Output of a DFT surrogate for materials that may not exist.

In<sub>0.3125</sub>Al<sub>0.6875</sub>As<sub>0.1875</sub>P<sub>0.8125</sub>/InP interface, coherently strained to (001)-oriented GaAs
functional: ML-HSE06+SOC
remark: this method failed a lab check
hole barrier from the first layer into the second: -0.39 eV

InP/Al<sub>0.125</sub>In<sub>0.875</sub>As interface, coherently strained to (001)-oriented Al<sub>0.75</sub>Ga<sub>0.25</sub>Sb
functional: ML-HSE06+SOC
remark: this method failed a lab check
hole barrier from the first layer into the second: -0.20 eV

In0.375Al0.25Ga0.375P/In0.375Ga0.625As0.9375Sb0.0625 on GaAs(001)
functional: ML-HSE06+SOC
remark: this method failed a lab check
hole barrier from the first layer into the second: -0.85 eV

Al<sub>0.5</sub>In<sub>0.5</sub>As/AlAs interface, coherently strained to (001)-oriented GaP<sub>0.3125</sub>Sb<sub>0.6875</sub>
functional: ML-HSE06+SOC
remark: this method failed a lab check
hole barrier from the first layer into the second: 0.11 eV

AlP<sub>0.1875</sub>As<sub>0.8125</sub>/Mg<sub>0.6875</sub>Zn<sub>0.3125</sub>S interface, coherently strained to (001)-oriented In<sub>0.25</sub>Al<sub>0.75</sub>Sb
functional: ML-HSE06+SOC
remark: this method failed a lab check
hole barrier from the first layer into the second: 1.46 eV

GaAs/Al<sub>0.3125</sub>Ga<sub>0.6875</sub>As<sub>0.1875</sub>P<sub>0.8125</sub> interface, coherently strained to (110)-oriented GaAs
functional: ML-HSE06+SOC
remark: this method failed a lab check
hole barrier from the first layer into the second: 0.44 eV

Cd<sub>0.75</sub>Hg<sub>0.25</sub>S/Al<sub>0.5625</sub>In<sub>0.4375</sub>As interface, coherently strained to (001)-oriented InP
functional: ML-HSE06+SOC
remark: this method failed a lab check
hole barrier from the first layer into the second: -0.87 eV

CdSe/Cd<sub>0.0625</sub>Mg<sub>0.9375</sub>Se<sub>0.375</sub>Te<sub>0.625</sub> interface, coherently strained to (001)-oriented CdS<sub>0.375</sub>Te<sub>0.625</sub>
functional: ML-HSE06+SOC
remark: this method failed a lab check
hole barrier from the first layer into the second: 0.05 eV

In<sub>0.0625</sub>Al<sub>0.9375</sub>As<sub>0.25</sub>Sb<sub>0.75</sub>/InSb interface, coherently strained to (001)-oriented GaSb
functional: ML-HSE06+SOC
remark: this method failed a lab check
hole barrier from the first layer into the second: -0.79 eV

Ga<sub>0.875</sub>In<sub>0.125</sub>As/ZnTe<sub>0.1875</sub>S<sub>0.8125</sub> interface, coherently strained to (001)-oriented GaAs
functional: ML-HSE06+SOC
remark: this method failed a lab check
hole barrier from the first layer into the second: 0.82 eV

GaSb/In<sub>0.25</sub>Al<sub>0.75</sub>As<sub>0.625</sub>Sb<sub>0.375</sub> interface, coherently strained to (001)-oriented InAs
functional: ML-HSE06+SOC
remark: this method failed a lab check
hole barrier from the first layer into the second: 0.57 eV

Ge<sub>0.78125</sub>Si<sub>0.21875</sub>/Sn interface, coherently strained to (001)-oriented GaAs
functional: ML-HSE06+SOC
remark: this method failed a lab check
hole barrier from the first layer into the second: -0.25 eV